# Properties predicted by machine learning for real and hypothetical materials

Calculations on CuTiF4 (P2_1) with ML-r2SCAN+U yield an energy of the lowest non-ferromagnetic order relative to the ferromagnetic state of -2 meV per magnetic atom.